Output of a DFT surrogate.

| compound | space group | system | method | remark | result |
|---|---|---|---|---|---|
| BiCoIrZn | F-43m | - | ML-r2SCAN meta-GGA | - | bulk modulus 146 GPa |
| GeS4Si | I-4 | Cr(Ge) | ML-r2SCAN with HSE06 band edges | further charges may be stable | transition level above valence band (0/-1) 2.06 eV |
| junction between BaZrO3 and Ba0.5Ca0.5Zr0.25Hf0.75O3 grown on Ba0.5Sr0.5Sn0.5Ge0.5O3(001) | - | - | an ML model of a dielectric-dependent hybrid + spin-orbit coupling | this method failed a lab check | electron barrier from the first layer into the second 0.61 eV |
| AuGa on GaSb(001) | - | - | ML-r2SCAN with HSE06 band edges | this method failed a lab check | electron barrier 0.46 eV |